Q: What does ML-r²SCAN on a learned potential's paths give for Na diffusion via vacancies in NaSi<sub>2</sub>P<sub>3</sub> (#15) (ion charge: 2, path: the easiest)?
A: The diffusion energy barrier is 0.5 eV.

Task: estimate the ML-r²SCAN+U result for Ag2CuO3 (C2/c).
Answer: bulk modulus B 102 GPa